# Estimates from a network trained on simulations for known or invented materials (not calculations)

Sn7WO16 (No. 148), (0001) surface
functional: ML-DFT (PBEsol)
surface energy per unit area: 0.89 J/m2

AgMnGaTe3 (No. 8)
functional: ML-r2SCAN+rVV10
remark: without LO-TO splitting
highest phonon wavenumber at q = 0 (without LO–TO splitting): 225 1/cm

Al2BiSb (No. 122)
functional: ML-r2SCAN+rVV10
hole eff. mass: 0.36 m0

melt-quenched amorphous Fe72Si6B5P17 (at.%)
functional: ML-r2SCAN meta-GGA
remark: a learned potential made the glass; the modulus is about 15% above a fully relaxed glass's
modulus of elasticity in tension: 154 GPa

Cu2SnO5 (No. 166)
functional: ML-r2SCAN meta-GGA
predicted band gap: 0.55 eV

SrPtTeO6 (No. 149), at 300 K
functional: ML-r2SCAN meta-GGA
κL (isotopically pure): 10.9 W m-1 K-1

Cd2O(O2) (R-3m)
functional: ML-r2SCAN meta-GGA
ΔHf: -0.75 eV atom⁻¹

TlTiTaO5 (No. 62)
functional: ML-r2SCAN meta-GGA
hole eff. mass: 2.53 m0

SrPb5Se6 (No. 12), Pb vacancy, in the growth that favours it most
functional: ML-r2SCAN with HSE06 band edges
remark: further charges may be stable
defect formation enthalpy with the Fermi energy at midgap: -0.17 eV

BiCdIn2O6 (No. 146), neutral O vacancy, O-rich
functional: ML-r2SCAN meta-GGA
formation energy E_f: 1.75 eV

Ca3Ga2As4 (No. 58)
functional: ML-r2SCAN+rVV10
CBM effective mass: 0.215 m0

Cu2SiTe2S (No. 36), P substitutional on S
functional: an ML model of the study of a defect (r2SCAN, against HSE06's band edges)
remark: further charges may be stable
defect formation enthalpy at mid-gap EF under the growth conditions most favourable to the defect: 0.26 eV

LiGa(110) on InGaO3(0001)
functional: ML-r2SCAN+rVV10 with HSE06 band edges
remark: this method failed a lab check
electron Schottky barrier: -0.32 eV

Zr2SiC (No. 63), (131) surface
functional: ML-r2SCAN meta-GGA
surface energy per unit area: 1.92 J/m2

amorphous Si71B11Al10Mg8 oxide
functional: ML-r2SCAN meta-GGA
remark: a learned potential made the glass
static dielectric constant: 4.39

Li7BiS2 (No. 141)
functional: ML-r2SCAN and r2SCAN+rVV10
high-frequency relative permittivity: 5.84

glassy La0.86Al0.14O0.719N0.521
functional: ML-r2SCAN meta-GGA
remark: a learned potential made the glass
static dielectric constant: 27.7

AlAs0.6875Sb0.3125/In0.25Al0.75As on Ge(110)
functional: ML-HSE06 + SOC
remark: this method failed a lab check
Ec(In0.25Al0.75As) - Ec(AlAs0.6875Sb0.3125): 0.14 eV

CuBAsSe2 (Cmc21)
functional: ML-HSE06 hybrid DFT
predicted band gap: 0.00 eV

InGaSb2(100) [zincblende (110)]/SrNiF6(10-10)
functional: ML-r2SCAN+rVV10
remark: this method failed a lab check
work per unit area to separate the interface into two free surfaces: 1.43 J/m2

TlAgSO4 (P63), interstitial O
functional: ML-r2SCAN with HSE06 band edges
remark: further charges may be stable
(+1/0) defect level above the top of the valence band: 0.86 eV

YFeCu4 (No. 51)
functional: ML-r2SCAN meta-GGA
bulk modulus K: 114 GPa

diamond(110) contacted by ScPt3
functional: ML-r2SCAN with HSE06 band edges
remark: this method failed a lab check
electron Schottky barrier: 4.22 eV

La4Zn3Si (No. 123)
functional: ML-r2SCAN meta-GGA
bulk modulus K: 53 GPa

Y2O3(110)/KLaS2(10-14)
functional: ML-r2SCAN+rVV10
remark: this method failed a lab check
work per unit area to separate the interface into two free surfaces: 0.94 J/m2

Ca3MnON2 (No. 2)
functional: ML-HSE06 hybrid DFT
high-frequency relative permittivity: 5.54

glassy ScO0.543N0.638
functional: ML-r2SCAN meta-GGA
remark: a learned potential made the glass
static dielectric constant: 23.7

amorphous B72Ti28 oxynitride with 47% N
functional: ML-r2SCAN+rVV10
remark: a learned potential made the glass
mass per unit volume: 2.76 g/cm^3

monolayer SnO on Co(0001)
functional: ML-r2SCAN+rVV10
unrelaxed W_sep: 1.58 J/m2

CdTe(110) contacted by TaMoN
functional: ML-r2SCAN meta-GGA
γ_int: 0.49 J/m2

Li2MgOF2 (No. 139), (112) surface
functional: ML-r2SCAN+rVV10
E_vac − E_VBM: 5.09 eV

melt-quenched amorphous Al61Co17Ni14B8 (at.%)
functional: ML-r2SCAN meta-GGA
remark: a learned potential made the glass
mass per unit volume: 4.63 g/cm^3